# Predictions of a model fitted to DFT for possibly hypothetical materials

Ba$_2$AuSi$_2$ in C2/m, monoclinic was studied in ML-r²SCAN, where its estimated band gap E$_g$ equals 0.00 eV.